A fitted model's guesses

Calculations on the point defect Se_O in LaVO4 (lanthanum orthovanadate) (space group No. 14) with ML-r2SCAN with HSE06 band edges (remark: further charges may be stable) yield a donor level (+/0) above Ev of 2.1 eV.
Calculations on the point defect v_Ga in GaPSe3S (space group No. 1) with ML-r2SCAN+rVV10 with HSE06 band edges (remark: further charges may be stable) yield a donor level (+/0) above Ev of 0.6 eV.
With ML-r2SCAN with HSE06 band edges, we obtain for the point defect Ge_Al in KAl5S8 (space group No. 12) (remark: further charges may be stable) a donor level (+/0) above Ev of 1.9 eV.
Calculations on the point defect v_Cl in SrClBr (space group No. 129) with ML-DD-RSH-CAM (remark: further charges may be stable) yield a donor level (+/0) above Ev of 5.7 eV.